Task: estimate the ML-r2SCAN+rVV10 result for amorphous HfLaAlO<sub>x</sub>N<sub>y</sub> (Hf:La:Al = 67:28:5, O:N = 64:36) (remark: a learned potential made the glass).
Answer: formation energy per atom -3.0 eV per atom